Surrogate-model predictions for possibly hypothetical materials (not simulated directly):

* Mn4GaGeC2 (P-6m2, hexagonal): ML-r2SCAN meta-GGA lowest plasmon 14 eV
* BaSc8Ge4Sb2Ru6 (P4mm, tetragonal): ML-r2SCAN meta-GGA least unscreened plasma energy over polarisations 0.9 eV
* Y2NiAlO6 (P2_1/c, monoclinic): ML-r2SCAN+U and HSE06 strongest infrared line 458 cm-1
* Nb3SI7 (P63mc): ML-r2SCAN+rVV10 electron density of states mass 3 m_e